Estimates, from a fitted model

For each compound: ML-estimated fundamental band gap [eV]; ML-estimated Vickers hardness H_V [GPa]; ML-estimated volume per atom [Å³]; ML-estimated total thermal conductivity [W/mK]
BiMnAsO5 (P21/c, No. 14) | 2.7 3.52 14.11 1.8
Sr4Si3Mo2WO18 | 3.1 6.0 13.62 2.1
As0.95Ir0.05 | 0.70 4.02 21.1 3.6
B0.95Ga0.05N | 5.6 32.8 8.14 66
GaBa2SbS6 | 2.5 2.18 26.9 0.76
Rb0.1Cs0.9AuI3 | 1.1 0.72 42.1 0.46
lanthanum gadolinium oxide | 5.6 5.9 15.52 2.1
ScYbO3 | 4.3 10.6 12.00 4.3